Surrogate-model predictions

| formula | space group | system | method | result |
|---|---|---|---|---|
| monoclinic ZrO2 | - | yttrium at a zirconium site paired with an oxygen interstitial | estimated HSE06 | binding energy of the +1 complex 0.82 eV |
| diamond cubic Si | Fd-3m | O interstitial as a nearest neighbour of a single Mn interstitial | ML-estimated HSE06 | binding energy of the complex formed via Mn_i(+2) + O_i(0) → Mn_i–O_i(+2) 0.62 eV |
| α-quartz SiO2 | - | Cu in place of one Si atom paired with substitutional Na on the Si sublattice | ML-HSE06 | binding energy (positive if they attract) (Cu_Si(0) + Na_Si(0) → Cu_Si–Na_Si(0)) 3.26 eV |
| α-Al2O3 | - | Li on Al's site next to interstitial Mn | ML-predicted HSE06 | binding energy for E_F pinned at the valence band's top 1.11 eV |
| diamond | - | nearest-neighbour configuration of Au occupying one C site and the S_C substitutional defect | ML-predicted HSE06 | pair binding energy (Au_C(-1) + S_C(+1) → Au_C–S_C(0)) 4.7 eV |
| InGaZnO4 | P2/m | substitutional B on the Ga site as a nearest neighbour of Mg on the Ga sublattice, an ordered alloy | estimated HSE06 | reaction energy gain for B_Ga(0) + Mg_Ga(0) → B_Ga–Mg_Ga(0) 0.52 eV |
| zinc-blende GaAs | - | Ga_As-W_Ga pair | surrogate HSE06 | binding energy (positive if they attract) (Ga_As(-2) + W_Ga(+1) → Ga_As–W_Ga(-1)) 1.58 eV |
| h-BN | P63/mmc | substitutional K on the B site with a single N vacancy as its nearest neighbour | ML-HSE06 | binding energy of the -1 complex 6.41 eV |
| 4H-SiC | P63mc | Hf_C-C_i pair | surrogate HSE06 | binding energy for E_F pinned at the conduction band's bottom 1.22 eV |
| bulk 2H-MoS2 | - | extra, interstitial Cu atom next to a Na atom at an interstitial site | ML-predicted HSE06 | binding energy with pair and constituents neutral 0.66 eV |
| monoclinic HfO2 | P21/c | complex of Nb at a Hf site and Nb in place of one Hf atom | ML-predicted HSE06 | binding energy (positive if they attract) (Nb_Hf(0) + Nb_Hf(0) → Nb_Hf–Nb_Hf(0)) 0.13 eV |
| ZrSiO4 | I41/amd | P on Si's site next to interstitial C | ML-predicted HSE06 | equilibrium binding energy at the valence band's top -1.49 eV |